{"compound": "Ti70Zn19La9W2 amorphous alloy", "method": "ML-r²SCAN", "remark": "a learned potential made the glass; the modulus is about 15% above a fully relaxed glass's", "elastic modulus (E) [GPa]": 76}
{"compound": "a-(SiO2)0.876(Al2O3)0.079(B2O3)0.045", "method": "ML-r2SCAN+rVV10", "remark": "a learned potential made the glass", "elastic modulus (E) [GPa]": 67}
{"compound": "a-(Al2O3)0.754(ZrO2)0.246", "method": "ML-r2SCAN+rVV10", "remark": "a learned potential made the glass", "elastic modulus (E) [GPa]": 157}
{"compound": "a-Al0.7Si0.13La0.09Hf0.08O1.248N0.238", "method": "ML-r2SCAN+rVV10", "remark": "a learned potential made the glass", "elastic modulus (E) [GPa]": 142}